Machine-learning estimates, not calculations

When a nearest-neighbor pair of Mn replacing an Al atom and substitutional Ge on the Al sublattice in w-AlN is calculated with ML-predicted HSE06, the binding energy (positive if they attract) (between neutral defects) is 3.54 eV.